Surrogate-model predictions

Calculations on cubic cadmium sulfide (100) deposited on AgLaOS (001) with ML-r²SCAN+rVV10 yield a work of separation of 1.4 J/m².